Estimated by a model fitted to DFT

compound  method  remark  W_sep [J m⁻²]
tetragonal TiSb2(112)/cubic ScPt(111) junction  surrogate r2SCAN+rVV10  -  2.06
cubic C(111)/rhombohedral TlBiTe2(0001) junction  surrogate r2SCAN+rVV10  -  0.89
Cmcm Pd3S(001) on Pnma YCrO3(001)  surrogate r2SCAN+rVV10  this method failed a lab check: work of separation  1.44
WC-type ZrTe(11-20)/rutile RuO2(110) junction  surrogate r2SCAN+rVV10  -  3.77
orthorhombic PdSe2(001)/trigonal BaMg2Sb2(0001) junction  surrogate r2SCAN+rVV10  -  0.57
rhombohedral Ni3S2(10-11)/tetragonal BaTiO3(100) junction  surrogate r2SCAN+rVV10  this method failed a lab check: work of separation  1.25
Pm-3m AuZn(111) on P63/mmc RhTe(10-10)  surrogate r2SCAN+rVV10  -  1.5
orthorhombic BaPdS2(110)/rhombohedral Sb2TeSe2(0001) junction  surrogate r2SCAN+rVV10  -  0.35
Pd(001) on O-ended PdCoO2(0001) (delafossite structure)  surrogate r2SCAN+rVV10  this method has passed no lab check, and failed one on pairs that react  2.54
tetragonal ZrS(001)/trigonal CaMg2N2(0001) junction  surrogate r2SCAN+rVV10  this method failed a lab check: work of separation  0.58
P63/mmc Ti3SiC2(10-12) on P63/mmc NbSe2(0001)  surrogate r2SCAN+rVV10  -  1.23
trigonal Ta2C(10-10)/cubic YP(100) junction  surrogate r2SCAN+rVV10  -  2.87
cubic NaBr(110)/pyrochlore Ca2Ta2O7(110) junction  surrogate r2SCAN+rVV10  -  0.39
P4/mmm MnIr(110) on Fm-3m LuS(100)  surrogate r2SCAN+rVV10  -  2.9
orthorhombic Pd7Se4(110)/tetragonal Sn(110) junction  surrogate r2SCAN+rVV10  -  2.08
tetragonal Zr3Si(100)/kesterite Cu2ZnSnS4(100) junction  surrogate r2SCAN+rVV10  this method failed a lab check: work of separation  3.26
α-MoB-type WB(110) covered by V(110)  surrogate r2SCAN+rVV10  this method has passed no lab check, and failed one on pairs that react  5.35
hexagonal AlB2(10-11)/hexagonal Zr(0001) junction  surrogate r2SCAN+rVV10  -  4.22
P3112 V6C5(0001) on Fddd TiGe2(001)  surrogate r2SCAN+rVV10  -  4.37
hexagonal Hf2S(10-10)/tetragonal Bi2O2Se(101) junction  surrogate r2SCAN+rVV10  this method failed a lab check: work of separation  1.66
cubic ZrRu(111)/orthorhombic Ni2Ge(100) junction  surrogate r2SCAN+rVV10  -  4.03
hexagonal Be(0001)/tetragonal Ga2Te5(100) junction  surrogate r2SCAN+rVV10  this method failed a lab check: work of separation  0.44
Pm-3m FeCo(110) on Pm-3m SrTl(110)  surrogate r2SCAN+rVV10  -  2.36
monoclinic NdSe2(10-2)/cubic CsBr(110) junction  surrogate r2SCAN+rVV10  -  0.39
bcc V(110)/monoclinic NbSe3(10-1) junction  surrogate r2SCAN+rVV10  -  2.42
Pb(111) on ZnAl2O4(001) (spinel structure)  surrogate r2SCAN+rVV10  this method failed a lab check: a work of adhesion's change between two substrates  0.45
tetragonal CuAu(110)/fcc Cu(110) junction  surrogate r2SCAN+rVV10  -  2.94
β-YSF(10-10)/half-Heusler VFeSb(110) junction  surrogate r2SCAN+rVV10  -  1.47
fluorite-type PtIn2(110)/orthorhombic Ir2Si(001) junction  surrogate r2SCAN+rVV10  -  2.62
cubic HfB12(110)/cubic Bi2Sn2O7(110) junction  surrogate r2SCAN+rVV10  this method failed a lab check: work of separation  2.33
tetragonal ZrAl3(001)/cubic ScAl3(100) junction  surrogate r2SCAN+rVV10  -  3.35
bcc Mo(111)/tetragonal YSi2(101) junction  surrogate r2SCAN+rVV10  -  4.3